- Mg2SiTe4 (#62): ML-DFT-r2SCAN predicted derivative of the band gap with respect to ln V 1.26 eV
- ErZn3P3 (#194): ML-DFT-r2SCAN (remark: 4f levels left out) predicted derivative of the band gap with respect to ln V 2.25 eV
- BaSrInHgSe2S2 (#42): ML-DFT-r2SCAN predicted derivative of the band gap with respect to ln V -0.72 eV
- CsReBrH3 (#40): ML-r2SCAN+rVV10 predicted derivative of the band gap with respect to ln V 0.14 eV
- Bi2Cr4O15 (#5): ML-DFT-r2SCAN predicted derivative of the band gap with respect to ln V 1.28 eV
- Lu2SnMoO8 (#82): ML-DFT-r2SCAN predicted derivative of the band gap with respect to ln V -0.86 eV
- La(NO3)3 (#14): ML-r2SCAN+rVV10 predicted derivative of the band gap with respect to ln V -0.02 eV
- C7H3N2NaS6 (#152): ML-r2SCAN+rVV10 predicted derivative of the band gap with respect to ln V 1.28 eV